Estimates, from a fitted model

Columns: ML-estimated band gap energy [eV]; ML-estimated melting point [K]; ML-estimated thermal conductivity k [W/(m K)]; ML-estimated Young modulus [GPa]; ML-estimated Debye temperature θ_D [kelvins]
RbYbZnO₃ 3.72 1786 3.08 110 320
Cd₀.₆₁Zn₀.₃₉Te 1.81 1289 2.38 46 179
K₀.₇₅Na₀.₂₅SmGeSe₄ 2.20 1137 0.88 34 183
Rb₃SbS₃ 2.82 906 0.74 20 158
Er₂CdTe₄ 1.17 1519 1.25 44 161
Tl₃Hg₂Te₂AsO₁₂ 2.92 909 0.86 56 211
CaMg2P2 2.15 1801 6.7 100 470
CdCu₂SnO₄ 1.59 1385 4.81 90 321
I₂O₁₁Ru₂Te 1.65 937 2.36 80 294
CsCNSe₀.₁O₀.₉ 4.84 620 0.83 15 146
Cu₂V₄(TeO₆)₃ 1.99 1048 1.67 90 367
Cs₀.₂K₀.₈AuI₃ 1.13 679 0.438 15 100
Ba₀.₉₅Sr₀.₀₅MoO₄ 4.44 1740 3.30 69 297
MgTi₂(AsO₅)₂ 3.24 1409 3.20 150 538
Sn₀.₉₆Mn₀.₀₄O₂ 3.69 2062 60 260 549
Na0.49BaCu1.51SnSe4 (P3221) 1.58 1092 0.60 48 206
Sc₀.₁Al₀.₉PO₄ 7.65 1306 3.52 73 512
LiPSe₂O₇ 5.24 796 1.82 60 352
Cd3AgAsS6 2.08 1039 0.69 44 210
Cs₆Cu(TeO₅)₂ 2.46 1107 1.13 40 198
CoIrO₄ 0.68 1390 13.3 200 441
Se₅Sr₂Y₂ (#61) 2.44 1686 1.30 66 242
Sr₄H₂IrW₂O₁₃ 1.81 1463 1.39 90 314
KZnN 1.34 1117 6.7 90 365